Within ML-r2SCAN with HSE06 band edges, TiAl on Si(111) (remark: this method failed a lab check) is found to have an electron barrier height of 0.33 eV. Within ML-r2SCAN with HSE06 band edges, Ni$_{3}$Si in contact with diamond(110) (remark: this method failed a lab check) is found to have an electron barrier height of 4.37 eV. Nb$_{5}$Si$_{3}$ in contact with GaN(0001) was studied in ML-r2SCAN with HSE06 band edges (remark: this method failed a lab check), where its electron barrier height equals 1.03 eV. Lu$_{5}$Si$_{3}$ in contact with Si(111), with segregated O was studied in ML-r2SCAN with HSE06 band edges (remark: this method failed a lab check), where its electron barrier height equals 0.21 eV. IrGe in contact with c-BN(001) was studied in ML-r2SCAN with HSE06 band edges (remark: this method failed a lab check), where its electron barrier height equals 3.51 eV. Y$_{2}$Au in contact with SiGe(100) was studied in ML-r2SCAN with HSE06 band edges (remark: this method failed a lab check), where its electron barrier height equals 0.24 eV. Within ML-r2SCAN with HSE06 band edges, YCu$_{5}$ in contact with c-BN(001) (remark: this method failed a lab check) is found to have an electron barrier height of 3.54 eV. TiS in contact with Ge(100) was studied in ML-r2SCAN with HSE06 band edges (remark: this method failed a lab check), where its electron barrier height equals 0.62 eV. Within ML-r2SCAN with HSE06 band edges, Ti$_{2}$Ga in contact with β-Ga$_{2}$O$_{3}$(001) (remark: this method failed a lab check) is found to have an electron barrier height of -0.02 eV. Ca$_{5}$Sb$_{3}$ in contact with c-BN(110) was studied in ML-r2SCAN with HSE06 band edges (remark: this method failed a lab check), where its electron barrier height equals 1.94 eV. LaS on Ga2AsSb(001) was studied in ML-r2SCAN with HSE06 band edges (remark: this method failed a lab check), where its electron barrier height equals 0.16 eV. Within ML-r2SCAN with HSE06 band edges, Ni$_{3}$Si in contact with AlP(001) (remark: this method failed a lab check) is found to have an electron barrier height of 0.72 eV.